A machine-learned model estimated all of the following values to approximate the stated functional; they are not calculations or measurements. Some random noise has been added.

ML-predicted r2SCAN puts the relaxed adhesion energy (work per area to split the interface, minimized over which surface keeps the impurity) for Bi(0001) on LaB6(111) with fluorine at an areal density of 9.2 nm^-2 where the two meet (remark: not checked against measurements) at about 0.1 J/m².
For Pb(111) on AlF3(01-12) with titanium at 3.1 atoms per nm² trapped beneath the film (remark: not checked against measurements), ML-predicted r2SCAN gives the relaxed interfacial work of separation as 0.4 J/m².
Q: What is the ML-predicted r2SCAN relaxed work of separation (impurity left on the energetically preferred surface) for the Pb(111)/YF3(111) boundary decorated with 0.91 ML of carbon (remark: not checked against measurements)? A: 0.1 J/m².
Next is the Ni(001)/MgO(001) boundary decorated with 8.8e14 atoms/cm² of nitrogen (remark: this method failed a lab check: a work of adhesion's change between two substrates), where ML-predicted r²SCAN+rVV10 puts the relaxed interfacial work of separation at 0.6 J/m².
Method: ML-predicted r2SCAN; property: relaxed work of separation; structure: the Cu(111)/TaN-terminated ε-TaN-type TaN(11-21) interface after the addition of fluorine impurities at 1.4e15 cm⁻² (remark: not checked against measurements); value: about 0.51 J/m².
Applied to the Cd(0001)/ReB2(10-10) interface with 0.92 ML of hydrogen (remark: this method has passed no lab check, and failed one on pairs that react), ML-predicted r²SCAN+rVV10 gives the film-substrate work of separation (including relaxation, with the impurity remaining on the surface where it is more stable) as 0.99 J/m².
At the ML-predicted r2SCAN level, the relaxed film-substrate work of separation for Co-terminated CoSi(111) covered first with oxygen at 1/3 monolayer coverage and then with Sn(100) (remark: not checked against measurements) is 1.1 J/m².
In ML-predicted r²SCAN+rVV10, the relaxed work of separation (impurity left on the energetically preferred surface) associated with the In(101)/Mo-terminated SrMoO3(001) boundary decorated with 14.0 boron atoms per square nanometre (remark: this method has passed no lab check, and failed one on pairs that react) is about 1.05 J/m².
Here the relaxed film-substrate work of separation for an interface holding 2.9 atoms/nm² of hydrogen between TiN(001) and Ta2C(01-11) (remark: not checked against measurements) is given by ML-predicted r2SCAN as about 1.7 J/m².
For reference, the ML-predicted r²SCAN+rVV10 relaxed work of adhesion for Cu(111) on corundum-type Al2O3(11-20) with an amount of oxygen equivalent to 1/2 ML trapped beneath the film (remark: this method failed a lab check: a work of adhesion's change between two substrates) is 2.0 J/m².
Evaluating the work of separation (relaxed, with the impurity staying on whichever surface gives the lower energy) for the In(101)/tungsten carbide-type TaN(10-10) junction incorporating 5.9 atoms/nm² of carbon (remark: this method has passed no lab check, and failed one on pairs that react) with ML-predicted r²SCAN+rVV10 gives about 1.4 J/m².
In the ML-predicted r²SCAN+rVV10 description of the Ba(110)/TaN-terminated Ta2N(10-11) interface with an amount of carbon equivalent to 1.12 ML (remark: this method has passed no lab check, and failed one on pairs that react), the work of separation is about 1.89 J/m².
